* Na5Sc3Se4 (space group P-3m1): ML-DFT-r2SCAN rms Fermi velocity 3.5 ×10⁵ m/s
* La3Ni2Ir2Ge4 (space group Immm): ML-DFT-r2SCAN rms Fermi velocity 3.2 ×10⁵ m/s
* ScVIn2 (space group Cmcm): ML-DFT-r2SCAN rms Fermi velocity 3.4 ×10⁵ m/s
* Co6Ga5Pd (space group Cmmm): ML-DFT-r2SCAN rms Fermi velocity 3.8 ×10⁵ m/s
* Rh2AuZn (space group P4/mmm): ML-DFT-r2SCAN rms Fermi velocity 4.9 ×10⁵ m/s
* TaNb6Pd (space group I4/m): ML-DFT-r2SCAN rms Fermi velocity 4.4 ×10⁵ m/s
* SrCuAuAg (space group F-43m): ML-DFT-r2SCAN rms Fermi velocity 9 ×10⁵ m/s
* ZnNbSe2 (space group P2_1/c): ML-r²SCAN+rVV10 rms Fermi velocity 2.7 ×10⁵ m/s
* Sr2AuPd (space group Amm2): ML-DFT-r2SCAN rms Fermi velocity 6.6 ×10⁵ m/s
* NbW2B (space group Cmcm): ML-DFT-r2SCAN rms Fermi velocity 5.3 ×10⁵ m/s
* AlTa4S4Se4 (space group F-43m): ML-r²SCAN+rVV10 rms Fermi velocity 1.1 ×10⁵ m/s
* MoAg3 (space group Pmmn): ML-DFT-r2SCAN rms Fermi velocity 5.1 ×10⁵ m/s
* Ti2Pt3S3 (space group Pm): ML-DFT-r2SCAN rms Fermi velocity 2.5 ×10⁵ m/s
* Ca8Cu9Ag3Bi20 (space group P3m1): ML-r²SCAN+rVV10 rms Fermi velocity 6.6 ×10⁵ m/s
* SrVSi2 (space group Pnma): ML-DFT-r2SCAN rms Fermi velocity 2.6 ×10⁵ m/s
* Sr2TaSb3 (space group Cmcm): ML-r²SCAN+rVV10 rms Fermi velocity 4.2 ×10⁵ m/s